Surrogate-model predictions

3C-SiC, first-neighbour pair formed by F substituting for C and an empty C lattice site / ML-predicted HSE06 / reaction energy gain for F_C(+1) + v_C(+2) → F_C–v_C(+3) 0.2 eV
θ-Al2O3 (C2/m), Si on Al's site next to Ta on Al's site / estimated HSE06 (remark: shallow levels aren't counted) / location of ε(+1/0) above the valence band edge 5.63 eV
monoclinic HfO2, nearest-neighbour configuration of an empty Hf lattice site and the N interstitial / surrogate HSE06 / reaction energy gain for v_Hf(0) + N_i(+3) → v_Hf–N_i(+3) 3.47 eV